Please note that all values here are machine-learned estimates of the indicated method's results, not actual calculations or measurements. Some random noise has been added.

Entry for the Ti_i–V_In pair in ZB InP: ML-estimated DFT-HSE06 Eb for neutral defects (positive if bound) = 4.69 eV.
For Ca substituting for W in the first coordination shell of N substituting for S in monolayer WS₂, the association energy (energy released on pairing, with all species neutral) at the ML-estimated DFT-HSE06 level of theory is 0.9 eV.
When Cl in an interstitial position neighboring Zn in an interstitial position (Cl$_\text{i}$–Zn$_\text{i}$) in cubic Sc$_2$O$_3$ is treated with ML-estimated DFT-HSE06, the E$_b$ for neutral pair from neutral constituents (> 0 is attractive) is about 4.3 eV.
ML-estimated DFT-HSE06 puts the binding energy of the complex (neutral defects, > 0 is attractive) for a defect pair of a Cu interstitial and a H interstitial in zincblende GaSb (F-43m) at 1.47 eV.
Turning to the Fe–Sb complex (FeZn–SbTe) in zincblende ZnTe, the ML-estimated DFT-HSE06 binding energy (positive if they attract) (between neutral defects) amounts to about 2.2 eV.
Evaluating the pairing energy (positive = bound) for neutral defects for a complex of Cl in an interstitial position and Ag replacing Zn in zincblende zinc monosulfide with ML-estimated DFT-HSE06 gives 1.8 eV.
The ML-estimated DFT-HSE06 number for the pairing energy (positive if bound) for neutral defects of Cl on F's site next to Si on Ca's site in CaF2 (Fm-3m) is 1.20 eV.
Note on Cr_Ge–B_i in tetragonal GeO2: binding energy Eb (> 0 is attractive) for neutral pair from neutral constituents with ML-estimated DFT-HSE06 is 2.6 eV.
According to ML-estimated DFT-HSE06, the binding energy (positive if they attract) (between neutral defects) for the Al_{B}–V_{B} center in zincblende boron arsenide equals about 0.83 eV.
If ML-estimated DFT-HSE06 is used for monolayer MoS₂ with Pd substituting for Mo sitting right next to an added C atom on top of the layer (remark: all defects neutral), the resulting defect-pair binding energy is about 1.5 eV.
[ML-estimated DFT-HSE06] The pair binding energy (isolated defects minus complex) for neutral defects for a nearest-neighbor Li_i–Cu_i pair in B4 zinc monoxide is 1.05 eV.
Applied to P on Ga's site next to interstitial Au in CuAu-I ordered InGaAs2 (P-4m2, an ordered alloy), ML-estimated DFT-HSE06 gives the pair binding energy for neutral pair from neutral constituents (> 0 is attractive) as 0.4 eV.
Result for an interstitial tungsten atom paired with a bismuth dopant on an oxygen site (W(i)–Bi(O)) in hafnium orthosilicate (I4_1/amd, #141), ML-estimated DFT-HSE06 level, binding energy of the complex for neutral defects (energy cost of separating the pair): about 4.6 eV.
For the pair binding energy (neutral pair from neutral constituents, positive means attraction) of a nearest-neighbor Ta_La–O_i pair in rhombohedral LaAlO3 (R-3c, No. 167), ML-estimated DFT-HSE06 yields about 6.7 eV.
Density functional theory with ML-estimated DFT-HSE06 puts the pairing energy for neutral defects (energy cost of separating the pair) for a complex of lithium replacing zinc and iron replacing zinc (Li_Zn–Fe_Zn) in cubic ZnS at 3.9 eV.
ML-estimated DFT-HSE06 puts the binding energy Eb (neutral pair from neutral constituents, energy cost of separating the pair) for a C–Te defect pair (CO–TeO) in bromellite (BeO) at 3.1 eV.
We report the ML-estimated DFT-HSE06 complex binding energy (neutral defects, > 0 is attractive) for a Pt interstitial adjacent to a N-for-O substitution in rutile (titanium(IV) oxide) as 2.8 eV.
According to ML-estimated DFT-HSE06, the pairing energy for neutral defects (energy cost of separating the pair) for a B–Co defect pair (B<sub>i</sub>–Co<sub>i</sub>) in zinc telluride equals about 3.00 eV.
